Throughout this document, values are a machine-learned model's estimates of what the named functional would produce, not calculations or measurements. Some random noise has been added.

The short answer is that the surrogate HSE06 defect-pair binding energy (all species neutral, positive for attraction) for rhombohedral LaAlO3 containing the Sc_La substitutional defect and an interstitial Ti atom as nearest neighbours is about 3.1 eV.
For O at an interstitial site placed at the amorphous Sc0.9Hf0.1O1.55-on-Si(001) interface (remark: an idealized interface; a learned potential made the glass), the interfacial dopant segregation energy at the surrogate r2SCAN level of theory is -0.78 eV.
At the surrogate HSE06 level, the binding energy (separated minus paired, all defects neutral) for an extra N atom between lattice sites next to the Zn interstitial in SiGe (F-43m) is 1.72 eV.
The binding energy of the added interstitial for an interstitial Mo atom held at a vacancy with one Sb on neighbouring lattice sites in Si (Fd-3m) (remark: all defects neutral), according to surrogate HSE06, is 2.6 eV.
For the complex binding energy (sum of the two neutral formation energies minus that of the neutral pair) of BeO with Au occupying one Be site sitting right next to one Ge atom in place of a host Be atom, surrogate HSE06 yields 6.9 eV.
According to surrogate r2SCAN, the best-site segregation energy for the Hf interstitial at the buried interface of Zr3Ga2-covered Si(001) (remark: an idealized interface) equals about -1.5 eV.
The surrogate HSE06 value of the pair binding energy (neutral charge states, negative if unbound) for the nearest-neighbour pair of In occupying one Zr site and the C-on-O substitution in zircon, ZrSiO4 is 1.64 eV.
The surrogate HSE06 number for the neutral binding energy (referenced to the two isolated neutral defects, positive if pairing is favoured) of a vacancy on the F sublattice in the first coordination shell of one Ta atom in place of a host Ca atom in fluorite CaF2 is -1.0 eV.
The surrogate HSE06 result for the defect-defect binding energy of Br substituting for Ge and substitutional Cu on the Ge site in adjacent positions in the SiGe, ordered as zinc blende (the real alloy is random) lattice (remark: all defects neutral) is 1.7 eV.
Method: surrogate HSE06; property: pair binding energy; structure: Ti at an interstitial site in the first coordination shell of an extra B atom between lattice sites in orthorhombic Si2N2O (remark: all defects neutral); value: 2.9 eV.
Turning to an interstitial Zr atom in the interfacial region of Zn/Si(111) (remark: an idealized interface), the surrogate r2SCAN interface segregation energy amounts to about -2.0 eV.
